# Neural-network predictions for possibly hypothetical materials (not simulated directly)

SrMoNiP$_{2}$ (I$\bar{4}$m2), (0 0 1) facet
functional: ML-r2SCAN
specific surface energy: 0.80 J m⁻²

Sr5Mo2N4 (P4/ncc), (100) surface
functional: ML-r2SCAN
specific surface energy: 0.62 J m⁻²

Mn3Cr2SiBW2 (R3), (01-12) surface
functional: ML-r2SCAN
specific surface energy: 2.71 J m⁻²

V$_{3}$Co$_{4}$Si (R$\bar{3}$m), (10$\bar{1}$1) facet
functional: ML-r2SCAN
specific surface energy: 2.75 J m⁻²

Pb$_{2}$ZrWO$_{6}$ (C2/m), (1 1 $\bar{1}$) facet
functional: ML-r2SCAN
specific surface energy: 0.80 J m⁻²

VTeS (Imma), (0 0 1) facet
functional: ML-PBEsol
specific surface energy: 0.19 J m⁻²

ScZn9As12Rh3W (P2/m), (101) surface
functional: ML-r²SCAN+rVV10
specific surface energy: 0.88 J m⁻²

Ni5OF8 (P-1), (012) surface
functional: ML-r2SCAN
specific surface energy: 0.72 J m⁻²